Estimates, from a fitted model

For each compound: ML-estimated Young's modulus [GPa]; ML-estimated Debye temperature θ_D [kelvins]; ML-estimated formation enthalpy [eV/atom]; ML-estimated bulk modulus [GPa]; ML-estimated hardness [GPa]
SrGd₂In₂S₇ 75 266 -1.70 69 2.9
Ti₀.₆₅Nb₀.₀₇₇Ta₀.₀₃₃V₀.₂₄C 460 841 -0.85 250 32
BeGa₂S₄ 90 384 -1.03 62 4.9
cobalt monochloride 38 216 -0.71 30 1.3
cubic GaFe₃O [Pm-3m] 240 449 -0.62 180 10
YN₀.₉₅As₀.₀₅ 280 560 -1.90 170 14
monoclinic RbTbP₄S₁₂ [P2₁/c] 24 208 -0.76 18 1.6
Ti₀.₅₅Sc₀.₄₄Nb₀.₀₁Ru₀.₀₅C₀.₉₅ 340 766 -0.84 200 19